Estimates for ideal, clean interfaces

estimated r2SCAN+rVV10 predicts that orthorhombic Nb₂C(100) on M-LiTa₃O₈(110) (remark: this method failed a lab check: work of separation) has an ideal work of separation (W_sep) of 1.7 J/m^2.

estimated r2SCAN+rVV10 predicts that rhombohedral Y₂C(0001) on ζ-Fe2N-type W₂C(101) has an ideal work of separation (W_sep) of 3.3 J/m^2.

estimated r2SCAN+rVV10 gives hexagonal Tb(0001) on rhombohedral KYS₂(10-14) (remark: this method failed a lab check: work of separation) an ideal work of separation (W_sep) of 1 J/m^2.

estimated r2SCAN+rVV10 gives tetragonal WSi₂(001) on tetragonal Ti₄O₅(001) an ideal work of separation (W_sep) of 2.4 J/m^2.

estimated r2SCAN+rVV10 gives hexagonal close-packed Os(0001) on γ-Ni(100) an ideal work of separation (W_sep) of 5.6 J/m^2.

estimated r2SCAN+rVV10 gives hexagonal WSe₂(0001) on P-AuBr(001) an ideal work of separation (W_sep) of 0.2 J/m^2.

estimated r2SCAN+rVV10 gives rhombohedral HgIn(01-12) on monoclinic V₂O₅(001) (remark: this method failed a lab check: work of separation) an ideal work of separation (W_sep) of 0.9 J/m^2.

estimated r2SCAN+rVV10 predicts that full-Heusler Co₂FeAl(110) on ReO3-type ScF₃(110) (remark: this method failed a lab check: work of separation) has an ideal work of separation (W_sep) of 0.7 J/m^2.

estimated r2SCAN+rVV10 predicts that F-43m InSb(110) on P63mc CdS(11-20) has an ideal work of separation (W_sep) of 0.4 J/m^2.

estimated r2SCAN+rVV10 predicts that Pm-3m CoAl(100) on I41md NbP(101) has an ideal work of separation (W_sep) of 5.1 J/m^2.

estimated r2SCAN+rVV10 gives cubic CoSi₂(111) on NaCl-type HgPo(100) an ideal work of separation (W_sep) of 1.3 J/m^2.

estimated r2SCAN+rVV10 predicts that hexagonal NiSb(0001) on monoclinic PbTi₃O₇(001) (remark: this method failed a lab check: work of separation) has an ideal work of separation (W_sep) of 1.8 J/m^2.

estimated r2SCAN+rVV10 gives trigonal Sb₂Te(0001) on tetragonal TiAl(101) an ideal work of separation (W_sep) of 1.3 J/m^2.

estimated r2SCAN+rVV10 gives monoclinic Pt₃Si(110) on full-Heusler Co₂FeAl(100) an ideal work of separation (W_sep) of 4 J/m^2.

estimated r2SCAN+rVV10 predicts that La(001) on a LiTaO₃(10−10) substrate (remark: this method failed a lab check: a work of adhesion's change between two substrates) has a separation work of 1.5 J/m^2.

estimated r2SCAN+rVV10 gives P63/mmc InSe(0001) on Cmcm CaSO4(001) an ideal work of separation (W_sep) of 0.2 J/m^2.

estimated r2SCAN+rVV10 predicts that CsCl-type TiRe(110) on face-centered cubic Rh(110) has an ideal work of separation (W_sep) of 5.4 J/m^2.

estimated r2SCAN+rVV10 gives cubic Pd₁₆S₇(110) on H-phase Ti₂AlN(0001) an ideal work of separation (W_sep) of 4.7 J/m^2.

estimated r2SCAN+rVV10 gives cubic TaIr₃(100) on CsCl-type ErMg(100) an ideal work of separation (W_sep) of 4.7 J/m^2.

estimated r2SCAN+rVV10 predicts that P-3m1 Er2O2Se(01-11) on P4/nmm AgLaOS(001) has an ideal work of separation (W_sep) of 0.8 J/m^2.

estimated r2SCAN+rVV10 gives Im-3m Mo(110) on R-3m SmSI(0001) (remark: this method failed a lab check: work of separation) an ideal work of separation (W_sep) of 0.8 J/m^2.

estimated r2SCAN+rVV10 predicts that cubic ZrN(100) on tetragonal ThOSe(001) (remark: this method failed a lab check: work of separation) has an ideal work of separation (W_sep) of 1 J/m^2.

estimated r2SCAN+rVV10 gives MgCu2-type ScNi₂(110) on tetragonal WSi₂(001) an ideal work of separation (W_sep) of 4.5 J/m^2.

estimated r2SCAN+rVV10 predicts that tetragonal NbP(103) on orthorhombic Nb₃B₄(101) has an ideal work of separation (W_sep) of 4.3 J/m^2.

estimated r2SCAN+rVV10 gives R-3m LiPb(10-11) on Cmc21 Cs2Se3(010) (remark: this method failed a lab check: work of separation) an ideal work of separation (W_sep) of 0.7 J/m^2.

estimated r2SCAN+rVV10 gives CuAu(101) on an AlN(11−20) substrate (remark: this method failed its lab check) a separation work of 1.8 J/m^2.

estimated r2SCAN+rVV10 predicts that tetragonal TiAl₃(001) on orthorhombic SrH₂(100) (remark: this method failed a lab check: work of separation) has an ideal work of separation (W_sep) of 1.8 J/m^2.

estimated r2SCAN+rVV10 predicts that cubic VN(100) on full-Heusler Co₂FeAl(111) has an ideal work of separation (W_sep) of 3.5 J/m^2.

estimated r2SCAN+rVV10 predicts that cubic NbC(100) on orthorhombic GeAsSe(001) (remark: this method failed a lab check: work of separation) has an ideal work of separation (W_sep) of 0.6 J/m^2.

estimated r2SCAN+rVV10 gives Pa-3 MgTe2(110) on Pm-3m CsPbBr3(110) an ideal work of separation (W_sep) of 0.5 J/m^2.

estimated r2SCAN+rVV10 predicts that Rh(001) on NbN(001) (rock salt structure) (remark: this method has passed no lab check, and failed one on pairs that react) has a separation work of 3.7 J/m^2.

estimated r2SCAN+rVV10 gives P63/mmc Dy(10-10) on Im-3m Ta(110) an ideal work of separation (W_sep) of 3 J/m^2.